## Cd$_2$CrFeGa$_2$O$_8$(201) in P-1, from the bulk band edges
ML-HSE06 results
VBM depth below vacuum: 6.6 eV

## CsRbTe$_4$Tl$_2$ in I422, neutral Te vacancy, Te-rich
ML-r2SCAN+rVV10 results
defect formation enthalpy ΔH$_f$: 1.3 eV

## Bi$_2$CaYbZn in Cmc2$_1$
ML-r2SCAN+rVV10 results
remark: without LO-TO splitting
highest optical phonon frequency at Γ: 199 cm^-1

## CuF$_6$Nb in P-31c
ML-r2SCAN results
electron band mass: 8 m0

## Ge$_2$O$_8$TaY in I-4m2
ML-r2SCAN results
remark: without LO-TO splitting
highest optical phonon frequency at Γ: 912 cm^-1

## Li2Mg3PuO6 in C2/m, (100) surface
ML-r2SCAN results
VBM depth below vacuum: 4.0 eV

## two-layer Mo$_2$NiS$_6$
ML-r2SCAN+rVV10 results
remark: this method failed a lab check
work of adhesion (W$_{ad}$): 0.34 J m⁻²

## F$_3$ORbV in Pbam
ML-HSE06 results
predicted E$_{gap}$: 4.3 eV